Estimates, from a fitted model

For each compound: ML-estimated bandgap [electron volts]; ML-estimated ε_0; ML-estimated formation enthalpy per atom [eV/atom]; ML-estimated thermal conductivity [W/(m K)]
Rb2SnBr3H3 is 3.74 7.1 -0.94 0.71
Sm5Fe2Br3O9 is 2.10 16 -2.99 3.36
Cd0.97Mn0.03O is 2.45 19 -1.35 6.2
Ag0.016Cu1.584Zn1.25Sn0.98Se4 is 1.05 12 -0.52 2.60
TiAl2Cu2Se2S4 is 1.17 15 -1.04 1.45
Sr2TeO is 3.19 12 -2.50 2.88
Sr1.8Ba1.2Ho4O9 is 5.20 21 -3.61 1.46
Ge2Y2S2O5 is 3.86 11 -2.54 3.77
Mn3Ta1.8As0.2O8 is 3.26 18 -2.58 2.73
Ge2Bi2Te2Se3 is 0.45 90 -0.31 0.57
AgGdO2 is 3.64 11 -2.42 4.71
Al0.25P0.75 is 1.16 16 -0.39 7.1
GeHo0.16Bi1.84O4 is 3.06 31 -1.60 1.30
SrH9IO5 is 4.57 6.7 -1.30 1.34
CaCd2As1.94Sb0.06 is 0.84 21 -0.67 2.37
CsCeZnSe3 is 2.41 10 -1.68 0.90